Output of a DFT surrogate:

W3Si2 in I4/mmm
functional: ML-r2SCAN, quasi-harmonic to first order
average linear CTE at 300 K (r2SCAN): 6.1 10⁻⁶/K

YSb on AlGaAs2(110)
functional: ML-DFT-r2SCAN
interface energy E_int: 0.40 J m-2

Al2 Mg2 Zn1 in I4/mmm, no. 139
functional: ML-DFT-r2SCAN
incompressibility: 61 GPa

Na2Li4Al3ZnGa4 in R3m, (0001) surface
functional: ML-DFT-r2SCAN
work function Φ: 2.31 eV

Au1 Fr1 S3 Zr1 in Cmcm, no. 63
functional: ML-DFT-r2SCAN
hole effective mass: 0.59 mₑ

CsK2GeO4 in Cmme
functional: ML-DFT-HSE06
predicted energy gap: 3.02 eV

CuCa2BSe4 in I-4
functional: ML-DFT-r2SCAN
isotopically pure average lattice thermal conductivity at 300 K (r2SCAN, BTE): 0.87 W/m·K

Bi1 Ga1 Ge1 V2 in P2_1/m, no. 11
functional: ML-r2SCAN+rVV10
predicted energy gap: 0.00 eV

In0.5Ga0.5As0.9375Sb0.0625/AlAs heterojunction (substrate: Ge(110))
functional: ML-HSE06 with spin–orbit coupling
remark: this method failed a lab check
Ec(AlAs) - Ec(In0.5Ga0.5As0.9375Sb0.0625): 0.41 eV

LiF(100)/In2S3(001) interface
functional: ML-r2SCAN+rVV10 with HSE06 band edges
Ev(LiF) - Ev(In2S3): -3.79 eV

amorphous Si66Al24Sc10 oxide
functional: ML-DFT-r2SCAN
remark: a learned potential made the glass
formation energy per atom: -3.02 eV atom⁻¹

C2 Sn2 Ta1 Ti2 in R-3m, no. 166
functional: ML-DFT-r2SCAN
predicted energy gap: 0.00 eV

LaZn(100) on top of PoO2(110)
functional: ML-r2SCAN+rVV10 with HSE06 band edges
remark: this method failed a lab check
Ec − EF at the interface: -0.15 eV

Ge1 Hf2 O6(10-11) surface in P-31m, no. 162
functional: ML-r2SCAN+U
E_vac − E_VBM: 7.56 eV

GdTaO4(010)/Ag3AsSe3(11-20) interface
functional: ML-r2SCAN+rVV10 with HSE06 band edges
remark: 4f levels left out
Ev(GdTaO4) - Ev(Ag3AsSe3): -3.49 eV

Fd-3m MgRh2O4(100) on R-3 CaPdF6(11-20)
functional: ML-r2SCAN+rVV10
remark: this method failed a lab check
interface separation energy: 2.31 J m-2